Estimates from a network trained on simulations for possibly hypothetical materials (not calculations)

[ML-DFT-r2SCAN] HfScNb4 (F-43m, cubic): imaginary dielectric function ε_2(633 nm) = 29.8
[ML-DFT-r2SCAN] Ca3Ni4Sn7 (C2/m, monoclinic): imaginary dielectric function ε_2(633 nm) = 17.9
[ML-DFT-r2SCAN] Ti2Ni9Zn (P4/mmm, tetragonal): imaginary dielectric function ε_2(633 nm) = 41.1
[ML-DFT-r2SCAN] Mg2Mn6N (Fm-3m, cubic): imaginary dielectric function ε_2(633 nm) = 14.9
[ML-r2SCAN+rVV10] Ca2La3Bi8Pt2Rh3 (R-3m, rhombohedral): imaginary dielectric function ε_2(633 nm) = 16.3
[ML-DFT-r2SCAN] As2AuGe3Ga4 (I4mm, tetragonal): imaginary dielectric function ε_2(633 nm) = 15.1
[ML-r2SCAN+rVV10] InAu2Bi (I-42d, tetragonal): imaginary dielectric function ε_2(633 nm) = 21.0
[ML-DFT-r2SCAN] Y6Mg3Zn4In8 (P3m1, trigonal): imaginary dielectric function ε_2(633 nm) = 27.2
[ML-DFT-r2SCAN] Ni2Al3Te (Pm): imaginary dielectric function ε_2(633 nm) = 16.3
[ML-r2SCAN+rVV10] Zr4GeC2 (Cmcm): imaginary dielectric function ε_2(633 nm) = 13.3
[ML-DFT-r2SCAN] UMn2Si2 (I4/mmm, tetragonal): imaginary dielectric function ε_2(633 nm) = 20.8
[ML-DFT-r2SCAN] Ba2Pd4GeSb3 (P-4m2): imaginary dielectric function ε_2(633 nm) = 8.5
[ML-DFT-r2SCAN] Mg3Ni2Ga7 (R-3, rhombohedral): imaginary dielectric function ε_2(633 nm) = 30.8
[ML-DFT-r2SCAN] Hf4AlPC2 (P-6m2, hexagonal): imaginary dielectric function ε_2(633 nm) = 15.1
[ML-DFT-r2SCAN] ZrAgGe2 (P4/nmm, tetragonal): imaginary dielectric function ε_2(633 nm) = 25.0
[ML-r2SCAN+rVV10] Ba3Zn2Bi4 (C2/m): imaginary dielectric function ε_2(633 nm) = 13.7